Values estimated by a neural network for possibly hypothetical materials (not first-principles results):

Calculations on KH(100) on a BaSb<sub>2</sub>O<sub>6</sub>(10-11) substrate with ML-r²SCAN+rVV10 yield an interface dipole of -2.4 eV.
Calculations on Bi<sub>2</sub>O<sub>2</sub>Se(112) on a ZnBr<sub>2</sub>(0001) [P-3m1] substrate with ML-r²SCAN+rVV10 yield an interface dipole of 0.2 eV.
With ML-r²SCAN+rVV10, we obtain for NaI(100) on a GaAs(110) substrate an interface dipole of -0.6 eV.
Calculations on MgF<sub>2</sub>(100) on an In<sub>2</sub>Ge<sub>2</sub>O<sub>7</sub>(110) substrate with ML-r²SCAN+rVV10 yield an interface dipole of 0.3 eV.
Calculations on MgSe(100) on a CaCrO<sub>4</sub>(101) substrate with ML-r²SCAN+rVV10 yield an interface dipole of 1.4 eV.
With ML-r²SCAN+rVV10, we obtain for CaGa<sub>2</sub>Te<sub>4</sub>(010) [Cccm] on a LuVO<sub>4</sub>(100) substrate an interface dipole of -0.5 eV.
With ML-r²SCAN+rVV10, we obtain for rhombohedral LaAlO<sub>3</sub>(01-12) on a TiPtSn(100) substrate, fit 2 an interface dipole of -2.2 eV.
Calculations on SnO(001) on a LaCuO<sub>2</sub>(01-12) substrate with ML-r²SCAN+rVV10 yield an interface dipole of 0.3 eV.